Surrogate-model predictions

[ML-predicted r²SCAN+rVV10] cubic Ir(111)/rhombohedral Ti₅Al₂C₃(0001): work of separation = 6.22 J/m²
[ML-predicted r²SCAN+rVV10] Pd(111) on TaSi2(11−21) (C40 structure) (remark: this method has passed no lab check, and failed one on pairs that react): work of separation = 4.62 J/m²